Estimates from a network trained on simulations (not first-principles results).

| compound | space group | system | theory | remark | result |
|---|---|---|---|---|---|
| Mg in Pt at 550 K | - | - | ML-DFT (r2SCAN) | - | free energy of segregation to grain boundaries 0.02 eV |
| amorphous hafnium strontium oxide (Sr/(Hf+Sr) = 0.2) | - | - | ML-r2SCAN+rVV10 | a learned potential made the glass | Young's modulus 121 GPa |
| trigonal Mg-Zr-Pt-Zn compound MgZrPt₄Zn₂ | P312 | - | ML-DFT (r2SCAN) | - | plasma frequency 4.69 eV |
| orthorhombic Zn₃Ga₃Si₄Mo₆As₂(130) surface | C222 | - | ML-DFT (r2SCAN) | - | adsorption energy of O by r2SCAN -1.04 eV |
| TaMoN contact to Si (001) | - | - | ML-r2SCAN with HSE06 band edges | this method failed a lab check | electron barrier 0.53 eV |
| orthorhombic Sc(SeH)Se(230) surface | Pmn2₁ | from the bulk band edges | ML-hybrid DFT (HSE06) | - | ionization potential 5.98 eV |
| Sc3TaOs4 | Im-3m | - | ML-DFT (r2SCAN) | - | shear modulus 106 GPa |
| orthorhombic TeMoO₆ | Amm2 | F_Te defect | an ML model of the study of a defect (r2SCAN, against HSE06's band edges) | further charges may be stable | defect's formation energy in mid-gap, under the growth that favours it 6.34 eV |